* (100) triclinic Zn3Fe7Ni10As2Pd2 surface in No. 1: ML-r2SCAN meta-GGA electron work function 4.61 eV
* CuAu2PS4 in P1, (001) surface: ML-r²SCAN+rVV10 ionization energy 5.56 eV
* monolayer PbI2 on VTe2: ML-r²SCAN+rVV10 with HSE06 band edges (remark: this method failed a lab check) ΦBn 0.61 eV
* (112) monoclinic Cs8Ba6Sr2ZnO13 surface in No. 14: ML-r2SCAN meta-GGA ionization energy 1.99 eV